compound	space group	case	theory	remark	result
LaSn8Sb2PtW	Immm, orthorhombic	-	ML-r²SCAN	-	predicted Eg 0.00 eV
4H-SiC covered by amorphous TiO0.8N0.8	-	-	ML-r2SCAN with hybrid band edges	a learned potential made the glass; this method failed a lab check	conduction band offset (barrier for electrons) -0.87 eV
FeNbO4	P21212	N on O's site	ML-r2SCAN with HSE06 band edges	further charges may be stable	transition level ε(0/-1) measured from the VBM 1.49 eV
PbTiO3/AgSbO3 on Sr0.5Ca0.5ZrO3(001)	-	-	an ML model of a dielectric-dependent hybrid + SOC	this method failed a lab check	barrier height for holes going from the first layer to the second layer 0.44 eV
melt-quenched amorphous Ti-doped Nb2O5 (11 cation % Ti)	-	-	ML-r2SCAN with HSE06's shift	a learned potential made the glass; this method failed a lab check	predicted Tauc gap 4.13 eV
Hf2Au on InGaAs2(001)	-	-	ML-r2SCAN with HSE06 band edges	this method failed a lab check	n-type barrier height -0.20 eV
nickel(001)/wolframite-type indium tantalate (010) interface	-	-	ML-r2SCAN+rVV10	this method failed a lab check	work of separation W_sep 1.84 J m⁻²
ordered InSb0.5P0.5	I-42d, tetragonal	-	ML-r2SCAN and r2SCAN+rVV10	-	high-frequency dielectric constant 12.4
BiHoSrSe2S2	R-3m, rhombohedral	-	ML-HSE06, on the structure from r2SCAN+rVV10	-	high-frequency dielectric constant (HSE06) 7.07
LiZn4CrF12	P21212	(101) surface	an ML model of the study of adsorption in HSE06+D4 (starting from r2SCAN's structures)	-	O adsorption energy (HSE06+D4) 2.57 eV
Ga9In6Mg2Zr2	R-3m, rhombohedral	-	ML-GGA-PBEsol	-	electrical resistivity at 300 K 27.3 μΩ cm
amorphous SiO2/HfO2 with a mixed-oxide dipole layer (50% Rb, 50% Y)	-	-	ML-r²SCAN	a learned potential made the glass; this method failed a lab check; the HfO2 is largely crystalline	threshold voltage shift -1.264 V
Ca8TeAu10S3	P2/m, monoclinic	-	ML-r²SCAN	-	plasma energy ħω_p 3.08 eV
CoVScB6	Pbam, orthorhombic	(010) surface	ML-RPBE	-	DFT (RPBE) adsorption energy for N* -1.14 eV
melt-quenched amorphous tungsten-silicon-carbon-hydrogen (43 at.% W, 10 at.% Si, 44 at.% C and 3 at.% H, density 1.738 g/cm³)	-	-	ML-r2SCAN+rVV10	a learned potential made the glass	formation energy E_f 0.37 eV atom⁻¹
MgLi2Si5O12	P2/c, monoclinic	vacancy on the lithium sublattice	ML-HSE	further charges may be stable	transition level ε(0/-1) measured from the VBM 1.03 eV
C20H14Br2O2	P-1, triclinic	-	ML-r2SCAN+rVV10	-	effective mass of holes 6.4 m0
Zr2Se(010) (Pnnm) contact on lanthanum fluoride selenide (0001) (P63/mmc)	-	-	ML-r2SCAN+rVV10 with HSE06 band edges	this method failed a lab check	n-type barrier height -0.14 eV
ZnWLi2P2	Pna21, orthorhombic	-	ML-HSE	-	heat of formation -0.42 eV atom⁻¹
GdNa2YO4	P-3m1	-	ML-r²SCAN	-	effective mass of holes 3.9 m0
amorphous SiO2/HfO2 with an oxide layer of 75% Rb and 25% Ge	-	-	ML-r²SCAN	a learned potential made the glass; this method failed a lab check; the HfO2 is largely crystalline	threshold voltage shift -1.631 V
Y2TaBa3O9	I4/mmm, tetragonal	-	ML-r²SCAN	-	shear modulus of elasticity 68 GPa
melt-quenched amorphous Pb/Nb-doped SiO2 (15 cation % Pb and 8 cation % Nb)	-	-	ML-r2SCAN+rVV10	a learned potential made the glass	gravimetric density 3.28 g cm⁻³
Sr7ZrB6O18	R-3, rhombohedral	iron replacing zirconium, in the growth that favours it most	ML-r2SCAN with HSE06 band edges	further charges may be stable	formation energy for EF in the middle of the band gap -0.45 eV
ZnRh6Cr5	Immm, orthorhombic	-	ML-r²SCAN	-	heat of formation -0.19 eV atom⁻¹
GaYNpO5	C2/c	-	ML-r²SCAN	-	effective mass of holes 12.3 m0
In2Ga14La3	I4/mmm, tetragonal	(001) surface	an ML model of the study of adsorption in HSE06+D4 (starting from r2SCAN's structures)	-	O adsorption energy (HSE06+D4) 0.33 eV
tungsten disilicide (001) (I4/mmm) on top of V3Ge(100) (Pm-3n)	-	-	ML-r2SCAN+rVV10	this method failed a lab check	work of separation W_sep 4.41 J m⁻²
ordered K2.5Li0.5Bi	P63/mmc, hexagonal	-	ML-r²SCAN	-	r2SCAN electronic dielectric constant 6.71
InYTe3	Cmc21, orthorhombic	-	ML-HSE	-	predicted Eg 1.32 eV
bismuth vanadate (010) (Pbcn) on top of alumina(100) (C2/m)	-	-	ML-r2SCAN+rVV10	this method failed a lab check	work of separation W_sep 0.77 J m⁻²
RbRuS2	C2/m	-	ML-HSE	-	predicted Eg 0.92 eV